Formula & Symmetry & Functional & Remark & Highest zone-center phonon frequency [cm-1] \\
\hline
Er5Al3CuSi5 & Cmcm & ML-DFT (r2SCAN) & without LO-TO splitting & 407 \\
BaMgSi & No. 129 & ML-DFT (r2SCAN) & without LO-TO splitting & 285 \\
Sc6GeS4 & No. 12 & ML-r2SCAN+rVV10 & without LO-TO splitting & 352 \\
Mg33Si8Ge2C22 & No. 225 & ML-DFT (r2SCAN) & without LO-TO splitting & 863 \\
NbTe2S6 & P1 & ML-r2SCAN+rVV10 & without LO-TO splitting & 423 \\
Sr4Te3O & No. 47 & ML-r2SCAN+rVV10 & without LO-TO splitting & 320 \\
BaSr3Si2 & Pmn21 & ML-DFT (r2SCAN) & without LO-TO splitting & 227 \\
Hf2Zr3Nb5Cr5O30 & No. 2 & ML-r2SCAN+U & without LO-TO splitting & 842 \\
Dy2Zr3O6(O2) & No. 2 & ML-hybrid DFT (HSE06) & without LO-TO splitting & 668 \\
C4H8Pa2NiO2 & No. 15 & ML-r2SCAN+rVV10 & without LO-TO splitting & 3264 \\
CaCd2MnF8 & No. 82 & ML-r2SCAN+U & without LO-TO splitting & 426 \\
Cs2Mn3Se4 & Ibam & ML-r2SCAN+rVV10 & without LO-TO splitting & 251 \\
SrBiO2(NO3) & No. 99 & ML-DFT (r2SCAN) & without LO-TO splitting & 1466 \\
CsPbBSe3 & No. 194 & ML-r2SCAN+rVV10 & without LO-TO splitting & 770 \\
Ag2Ti12O25 & No. 1 & ML-hybrid DFT (HSE06) & without LO-TO splitting & 924 \\
Y3Pd2Al7 & No. 166 & ML-DFT (r2SCAN) & without LO-TO splitting & 381 \\
Ca3Bi2Si3O12 & No. 230 & ML-r2SCAN+U & without LO-TO splitting & 959 \\
RhTaO4 & No. 17 & ML-r2SCAN+rVV10 & without LO-TO splitting & 830 \\
Ca2Ga2SeS4 & No. 164 & ML-DFT (r2SCAN) & without LO-TO splitting & 420 \\
CuNiSi4 & No. 162 & ML-DFT (r2SCAN) & without LO-TO splitting & 408 \\
SrZrSi3O9 & P-6c2 & ML-DFT (r2SCAN) & without LO-TO splitting & 1128 \\
Rb2BeSnS4 & I-42m & ML-HSEsol & without LO-TO splitting & 524 \\
Ba3TaVSe4S4 & No. 13 & ML-r2SCAN+rVV10 & without LO-TO splitting & 475 \\
ErAgW2O8 & No. 12 & ML-hybrid DFT (HSE06) & without LO-TO splitting & 956 \\